# Output of a DFT surrogate for real and hypothetical materials (not simulated directly)

Within ML-PBEsol + spin-orbit coupling, Co4FeLu (space group F-43m, cubic) is found to have an intrinsic resistivity at 300 K of 22.4 micro-ohm cm.
Within ML-DFT-PBEsol, In9LaCa2 (space group P4/mmm, tetragonal) is found to have an intrinsic resistivity at 300 K of 18.3 micro-ohm cm.